interface of InP₀.₅₆₂₅As₀.₄₃₇₅ with Al₀.₃₇₅In₀.₆₂₅Sb on In₀.₂₅Al₀.₇₅Sb(001); ML-HSE06 with spin–orbit coupling (remark: this method failed a lab check); hole barrier from the first layer into the second -0.49 eV
interface of In₀.₉₃₇₅Al₀.₀₆₂₅As₀.₈₇₅Sb₀.₁₂₅ with AlSb on GaSb(001); ML-HSE06 with spin–orbit coupling (remark: this method failed a lab check); hole barrier from the first layer into the second -0.10 eV
interface of Sn with Al₀.₈₇₅Ga₀.₁₂₅As₀.₅₆₂₅P₀.₄₃₇₅ on GaAs(001); ML-HSE06 with spin–orbit coupling (remark: this method failed a lab check); hole barrier from the first layer into the second 1.36 eV
interface of Al₀.₁₂₅Ga₀.₈₇₅As₀.₉₃₇₅P₀.₀₆₂₅ with In₀.₅Al₀.₃₁₂₅Ga₀.₁₈₇₅P on GaAs(110); ML-HSE06 with spin–orbit coupling (remark: this method failed a lab check); hole barrier from the first layer into the second 0.55 eV
In0.25Ga0.75P/AlP on In0.3125Al0.6875P(001); ML-HSE06 with spin–orbit coupling (remark: this method failed a lab check); hole barrier from the first layer into the second 0.50 eV
interface of In₀.₂₅Ga₀.₇₅As₀.₁₂₅Sb₀.₈₇₅ with Ga₀.₉₃₇₅In₀.₀₆₂₅Sb on GaSb(001); ML-HSE06 with spin–orbit coupling (remark: this method failed a lab check); hole barrier from the first layer into the second -0.02 eV
interface of GaSb₀.₁₈₇₅As₀.₈₁₂₅ with AlAs on GaAs₀.₉₃₇₅Sb₀.₀₆₂₅(110); ML-HSE06 with spin–orbit coupling (remark: this method failed a lab check); hole barrier from the first layer into the second 0.87 eV
interface of GaSb₀.₈₁₂₅As₀.₁₈₇₅ with InP on InP(110); ML-HSE06 with spin–orbit coupling (remark: this method failed a lab check); hole barrier from the first layer into the second 1.15 eV
InAs0.0625P0.9375/In0.0625Al0.9375As on GaAs0.8125P0.1875(001); ML-HSE06 with spin–orbit coupling (remark: this method failed a lab check); hole barrier from the first layer into the second 0.21 eV
interface of AlSb with Al₀.₉₃₇₅Ga₀.₀₆₂₅As₀.₀₆₂₅Sb₀.₉₃₇₅ on InAs(110); ML-HSE06 with spin–orbit coupling (remark: this method failed a lab check); hole barrier from the first layer into the second 0.02 eV
interface of Al₀.₅Ga₀.₅As₀.₁₂₅P₀.₈₇₅ with InP on AlAs₀.₂₅P₀.₇₅(001); ML-HSE06 with spin–orbit coupling (remark: this method failed a lab check); hole barrier from the first layer into the second -0.47 eV
interface of GaAs with Al₀.₇₅Ga₀.₂₅As₀.₈₇₅P₀.₁₂₅ on GaP(001); ML-HSE06 with spin–orbit coupling (remark: this method failed a lab check); hole barrier from the first layer into the second 0.54 eV
interface of InP₀.₀₆₂₅As₀.₉₃₇₅ with In₀.₁₈₇₅Al₀.₃₁₂₅Ga₀.₅As₀.₃₇₅Sb₀.₆₂₅ on GaSb(001); ML-HSE06 with spin–orbit coupling (remark: this method failed a lab check); hole barrier from the first layer into the second -0.34 eV
interface of Si with Ga₀.₃₁₂₅Al₀.₆₈₇₅As on GaAs(001); ML-HSE06 with spin–orbit coupling (remark: this method failed a lab check); hole barrier from the first layer into the second 0.26 eV
interface of GaSb₀.₄₃₇₅As₀.₅₆₂₅ with ZnTe₀.₅₆₂₅S₀.₄₃₇₅ on InP(001); ML-HSE06 with spin–orbit coupling (remark: this method failed a lab check); hole barrier from the first layer into the second 0.74 eV
interface of In₀.₁₈₇₅Ga₀.₈₁₂₅As₀.₆₈₇₅Sb₀.₃₁₂₅ with In₀.₆₈₇₅Ga₀.₃₁₂₅As₀.₅P₀.₅ on InP(001); ML-HSE06 with spin–orbit coupling (remark: this method failed a lab check); hole barrier from the first layer into the second 0.48 eV
interface of Ga₀.₀₆₂₅Al₀.₉₃₇₅N with Ga₀.₈₁₂₅In₀.₁₈₇₅N on GaN(0001); ML-HSE06 with spin–orbit coupling (remark: this method failed a lab check); hole barrier from the first layer into the second -0.74 eV
interface of AlAs with AlAs on GaP₀.₆₂₅Sb₀.₃₇₅(001); ML-HSE06 with spin–orbit coupling (remark: this method failed a lab check); hole barrier from the first layer into the second 0.00 eV
InP/In0.8125Al0.0625Ga0.125As0.5P0.5 on InAs(001); ML-HSE06 with spin–orbit coupling (remark: this method failed a lab check); hole barrier from the first layer into the second -0.17 eV
interface of Ga₀.₆₈₇₅In₀.₃₁₂₅Sb with Al₀.₃₁₂₅In₀.₆₈₇₅Sb on GaSb(001); ML-HSE06 with spin–orbit coupling (remark: this method failed a lab check); hole barrier from the first layer into the second 0.03 eV
interface of Ge₀.₂₈₁₂₅Si₀.₇₁₈₇₅ with Si on Ge(001); ML-HSE06 with spin–orbit coupling (remark: this method failed a lab check); hole barrier from the first layer into the second 0.13 eV
In0.625Al0.375P/Hg0.4375Zn0.25Mg0.3125S0.6875Te0.3125 on GaAs(110); ML-HSE06 with spin–orbit coupling (remark: this method failed a lab check); hole barrier from the first layer into the second -0.21 eV
interface of In₀.₀₆₂₅Ga₀.₉₃₇₅As₀.₈₁₂₅P₀.₁₈₇₅ with In₀.₃₇₅Al₀.₆₂₅As₀.₁₂₅P₀.₈₇₅ on GaAs(001); ML-HSE06 with spin–orbit coupling (remark: this method failed a lab check); hole barrier from the first layer into the second 0.67 eV
interface of Ga₀.₄₃₇₅In₀.₅₆₂₅P with In₀.₃₁₂₅Al₀.₆₈₇₅As₀.₄₃₇₅P₀.₅₆₂₅ on AlAs₀.₈₁₂₅P₀.₁₈₇₅(001); ML-HSE06 with spin–orbit coupling (remark: this method failed a lab check); hole barrier from the first layer into the second 0.12 eV
interface of Cd₀.₁₂₅Zn₀.₈₇₅Se with Cd₀.₀₆₂₅Zn₀.₉₃₇₅S₀.₃₇₅Te₀.₆₂₅ on Hg₀.₁₂₅Cd₀.₈₇₅S(001); ML-HSE06 with spin–orbit coupling (remark: this method failed a lab check); hole barrier from the first layer into the second -0.53 eV
interface of In₀.₇₅Al₀.₂₅As₀.₉₃₇₅Sb₀.₀₆₂₅ with Cd₀.₄₃₇₅Zn₀.₅₆₂₅S on ZnSe₀.₅Te₀.₅(001); ML-HSE06 with spin–orbit coupling (remark: this method failed a lab check); hole barrier from the first layer into the second 1.34 eV
interface of Al₀.₆₈₇₅Ga₀.₃₁₂₅As₀.₆₈₇₅P₀.₃₁₂₅ with In₀.₁₂₅Al₀.₅₆₂₅Ga₀.₃₁₂₅As₀.₅P₀.₅ on GaAs(001); ML-HSE06 with spin–orbit coupling (remark: this method failed a lab check); hole barrier from the first layer into the second 0.02 eV
interface of GaSb with CdSe₀.₃₁₂₅S₀.₆₈₇₅ on GaSb(001); ML-HSE06 with spin–orbit coupling (remark: this method failed a lab check); hole barrier from the first layer into the second 1.64 eV
interface of Mg₀.₅Hg₀.₅Se with Ga₀.₃₁₂₅In₀.₆₈₇₅P on GaAs(110); ML-HSE06 with spin–orbit coupling (remark: this method failed a lab check); hole barrier from the first layer into the second -0.20 eV
interface of Ga₀.₃₁₂₅In₀.₆₈₇₅As with In₀.₂₅Al₀.₇₅As₀.₆₈₇₅Sb₀.₃₁₂₅ on In₀.₁₂₅Al₀.₈₇₅Sb(001); ML-HSE06 with spin–orbit coupling (remark: this method failed a lab check); hole barrier from the first layer into the second 0.06 eV
interface of AlP₀.₇₅As₀.₂₅ with In₀.₉₃₇₅Ga₀.₀₆₂₅As₀.₂₅P₀.₇₅ on GaAs(110); ML-HSE06 with spin–orbit coupling (remark: this method failed a lab check); hole barrier from the first layer into the second -0.72 eV
interface of Cd₀.₈₁₂₅Zn₀.₁₈₇₅Se with Ga₀.₉₃₇₅In₀.₀₆₂₅As on GaSb(001); ML-HSE06 with spin–orbit coupling (remark: this method failed a lab check); hole barrier from the first layer into the second -1.02 eV